Properties predicted by machine learning for materials that may not exist

## TaPdGa(100) [I4mm, tetragonal]
ML-r²SCAN results
surface energy γ: 2.04 J m-2